Fm-3m PbSe(100) on F-43m AlAs(111)A by ML-r2SCAN+rVV10 with HSE06 band edges => valence band discontinuity ΔEv (positive if higher in PbSe) 0.19 eV
rhombohedral Ag6Ca6Hf4IrTa7O36 (space group R-3m, No. 166) by ML-DFT-r2SCAN => G 83 GPa
orthorhombic NaNdGeO4 (space group Pnma, No. 62), (010) slab by ML-DFT-r2SCAN => E_surf 1.02 J/m^2
tetragonal MgZnPF (space group P4/nmm, No. 129) by ML-DFT-r2SCAN => effective mass of electrons 0.30 mₑ
monoclinic TiSb2O5 (space group C2/c, No. 15), (22-1) slab by ML-DFT-r2SCAN => E_surf 0.36 J/m^2
Al2O3/Ta3Re interface by ML-DFT-r2SCAN (remark: a learned potential made the glass; this method failed a lab check) => Φm,eff 3.89 eV
cubic AsTe3 (space group Ia-3d, No. 230), (100) slab by ML-r2SCAN+rVV10 => workfunction 4.69 eV
rhombohedral CdInAsS (space group R3m, No. 160), H_i center by ML-DFT-HSE06 (remark: further charges may be stable) => charge-state transition level (0/+1) referenced to the VBM 0.92 eV
FePdTe2 (space group Pc) by ML-DFT-r2SCAN => intraband plasma frequency 2.22 eV
Si0.53125Ge0.46875/Si0.875In0.125 on Si0.5Ge0.5(001) by ML-HSE06 + spin-orbit coupling (remark: this method failed a lab check) => conduction band discontinuity ΔEc (positive if higher in Si0.875In0.125) -0.19 eV
hexagonal BaAu6Cu4 (space group P-6, No. 174) by ML-DFT-r2SCAN => intraband plasma frequency 4.61 eV
rhombohedral SrGe2As2 (space group R-3m, No. 166), Ge/Sr site exchange, charge: 0 by ML-r2SCAN+rVV10 => ΔE for site exchange of a nearby atom pair 1.94 eV
hexagonal LaInPd4Au5 (space group P-62c, No. 190) by ML-DFT-r2SCAN => bulk elastic modulus 134 GPa
triclinic ZnCd2B4O9 (space group P1, No. 1) by ML-DFT-r2SCAN => bulk elastic modulus 130 GPa
Na3NbS4 (space group Pnma) by ML-DFT-HSE06 => high-frequency relative permittivity 3.99
orthorhombic KLu2O2(AlO3) (space group Pbam, No. 55), (201) slab by ML-DFT-r2SCAN => E_vac − E_VBM 4.74 eV